Estimated by a model fitted to DFT

- β-Ga2O3, Be_Ga-Ni_i complex: ML-predicted HSE06 binding energy (positive if they attract) (Be_Ga(0) + Ni_i(+2) → Be_Ga–Ni_i(+2)) 0.76 eV